Estimated by a model fitted to DFT

{"formula": "Fm-3m TbAs(100) on I-4 Cu2ZnSnSe4(100)", "xc": "ML-r2SCAN+rVV10", "remark": "this method failed a lab check: work of separation", "work of separation [J/m²]": 0.77}
{"formula": "Ru5Si3(110) on top of CdTe(110)", "xc": "ML-r2SCAN+rVV10", "remark": "this method failed a lab check: work of separation", "work of separation [J/m²]": 1.73}
{"formula": "PbSe(110) on top of In4Te3(010)", "xc": "ML-r2SCAN+rVV10", "work of separation [J/m²]": 0.45}
{"formula": "Ta4N5(001) on top of Sr4As2O(001)", "xc": "ML-r2SCAN+rVV10", "remark": "this method failed a lab check: work of separation", "work of separation [J/m²]": 1.55}
{"formula": "MgAu(110) on top of hexagonal GaN(10-10)", "xc": "ML-r2SCAN+rVV10", "remark": "this method failed a lab check: work of separation", "work of separation [J/m²]": 1.54}
{"formula": "Ta(100) on top of hexagonal NbN(10-10)", "xc": "ML-r2SCAN+rVV10", "work of separation [J/m²]": 4.01}
{"formula": "HoRh(111) on top of InSe(0001) [P63/mmc]", "xc": "ML-r2SCAN+rVV10", "remark": "this method failed a lab check: work of separation", "work of separation [J/m²]": 1.51}
{"formula": "Im-3m Na(110) on Cmcm MgTi2O5(110)", "xc": "ML-r2SCAN+rVV10", "remark": "this method failed a lab check: work of separation", "work of separation [J/m²]": 0.81}
{"formula": "CsICl2(01-12) on top of Rb2S(111)", "xc": "ML-r2SCAN+rVV10", "work of separation [J/m²]": 0.21}
{"formula": "CrB(010) on top of NaRhO2(10-14)", "xc": "ML-r2SCAN+rVV10", "remark": "this method failed a lab check: work of separation", "work of separation [J/m²]": 2.9}
{"formula": "CoAl(110) on top of BP(110)", "xc": "ML-r2SCAN+rVV10", "remark": "this method failed a lab check: work of separation", "work of separation [J/m²]": 2.75}
{"formula": "CuAu(110) on top of CoB(001)", "xc": "ML-r2SCAN+rVV10", "work of separation [J/m²]": 3.33}
{"formula": "Pd3Sn(100) on top of MgV2O6(10-1)", "xc": "ML-r2SCAN+rVV10", "remark": "this method failed a lab check: work of separation", "work of separation [J/m²]": 1.04}
{"formula": "KYS2(0001) on top of Ba2ZnN2(001)", "xc": "ML-r2SCAN+rVV10", "work of separation [J/m²]": 0.59}
{"formula": "Sr(001)/NiSi2(111)", "xc": "ML-r2SCAN+rVV10", "remark": "this method has passed no lab check, and failed one on pairs that react", "work of separation [J/m²]": 1.85}
{"formula": "LaTe(100) on top of TaN(11-20) [P-62m]", "xc": "ML-r2SCAN+rVV10", "work of separation [J/m²]": 2.28}
{"formula": "InGaO3(10-12) on top of SiO2(101) [I-42d]", "xc": "ML-r2SCAN+rVV10", "work of separation [J/m²]": 2.45}
{"formula": "Ta2Se(001) on top of TiAl(101)", "xc": "ML-r2SCAN+rVV10", "work of separation [J/m²]": 1.19}
{"formula": "LaGa2(10-11) on top of NbIr(101)", "xc": "ML-r2SCAN+rVV10", "work of separation [J/m²]": 2.8}
{"formula": "ScPt3(111) on top of LaBi(100)", "xc": "ML-r2SCAN+rVV10", "work of separation [J/m²]": 2.14}
{"formula": "VB2(10-11) on top of WB(001)", "xc": "ML-r2SCAN+rVV10", "work of separation [J/m²]": 3.61}
{"formula": "Ni3N(0001) on top of ThCu2P2(0001)", "xc": "ML-r2SCAN+rVV10", "remark": "this method failed a lab check: work of separation", "work of separation [J/m²]": 2.79}
{"formula": "ZrMo2(100) on top of BaHI(001)", "xc": "ML-r2SCAN+rVV10", "remark": "this method failed a lab check: work of separation", "work of separation [J/m²]": 0.81}
{"formula": "Fm-3m AgBr(100) on P4/nmm LaOF(101)", "xc": "ML-r2SCAN+rVV10", "work of separation [J/m²]": 0.54}